- AcF3 (P63/m), interstitial Ac: ML-DD-RSH-CAM (remark: further charges may be stable) transition level above valence band (+1/0) 8.97 eV
- BeLi$_{2}$GeO$_{4}$ (#7), F substituting for O (FO): ML-r²SCAN with HSE06 band edges (remark: further charges may be stable) transition level above valence band (+1/0) 4.53 eV
- RaCa$_{2}$C$_{2}$O$_{6}$F$_{2}$ (#63), O monovacancy (VO): ML-HSE06 (remark: further charges may be stable) transition level above valence band (+1/0) 2.67 eV
- ZnMg$_{3}$Te$_{4}$ (#215), Dy substituting for Zn (DyZn): ML-r²SCAN+rVV10 with HSE06 band edges (remark: further charges may be stable; 4f levels left out) transition level above valence band (+1/0) 2.63 eV
- UPb$_{2}$Li$_{3}$S$_{6}$ (#12), Mg substituting for Pb (MgPb): ML-r²SCAN with HSE06 band edges (remark: further charges may be stable) transition level above valence band (+1/0) 0.23 eV
- HfLiRbO$_{3}$ (#63), W substituting for Hf (WHf): ML-r²SCAN with HSE06 band edges (remark: further charges may be stable) transition level above valence band (+1/0) 3.84 eV
- AgRbO (#139), F substituting for O (FO): ML-r²SCAN+rVV10 with HSE06 band edges (remark: further charges may be stable) transition level above valence band (+1/0) 1.75 eV
- CuInSiS4 (I-4), Sn on In's site: ML-r²SCAN with HSE06 band edges (remark: further charges may be stable) transition level above valence band (+1/0) 1.63 eV
- BeSiN$_{2}$ (#33), O substituting for N (ON): ML-r²SCAN with HSE06 band edges (remark: further charges may be stable) transition level above valence band (+1/0) 5.23 eV
- PtCa$_{2}$O$_{4}$ (#139), O monovacancy (VO): ML-HSE06 (remark: further charges may be stable) transition level above valence band (+1/0) 0.71 eV
- Sr3InRhO6 (#167), La atom occupying a Sr lattice site: ML-r²SCAN with HSE06 band edges (remark: further charges may be stable) transition level above valence band (+1/0) 2.76 eV
- TcY$_{6}$O$_{12}$ (#148), interstitial O ($\mathrm{O_{i}}$): ML-r²SCAN with HSE06 band edges (remark: further charges may be stable) transition level above valence band (+1/0) 0.63 eV